To the reader: each result here is what a machine-learned model estimates the named functional would give, not a calculation or measurement. Some random noise has been added.

The short answer is that the ML-estimated r2SCAN energy of segregation (dopant at the optimal interface site minus dopant in the semiconductor) for Sn at a site normally held by Si at the interface between TaGe$_{2}$ and Si(001) (remark: an idealized interface) is about -0.5 eV.
Evaluating the binding energy of the complex (neutral defects, positive = bound) for Sb replacing Ge paired with Nb replacing Ge in zinc-blende GeSi (F-43m, ordered alloy structure) with ML-estimated HSE06 gives 0.7 eV.
Modelling the Mn_Si-Mo_Si associate in Si with ML-estimated HSE06, one finds that the binding energy of the complex (positive if bound) for neutral defects is 2.0 eV.
The ML-estimated r²SCAN+rVV10 number for the relaxed separation energy per unit area of corundum-type Al$_{2}$O$_{3}$(0001) covered first with 6.4e14 atoms/cm² of B and then with Rh(111) (remark: this method failed a lab check: a work of adhesion's change between two substrates) is 3.1 J/m².
The short answer is that the ML-estimated r2SCAN relaxed interfacial work of separation for VSi-terminated V$_{3}$Si(001) covered first with 1.3e15 atoms/cm² of C and then with Cr(110) (remark: not checked against measurements) is about 4.18 J/m².
Q: What is the ML-estimated r2SCAN interface segregation energy for a substitutional Al atom at the Pt/Ge(111) interface (remark: an idealized interface)? A: about -1.1 eV.
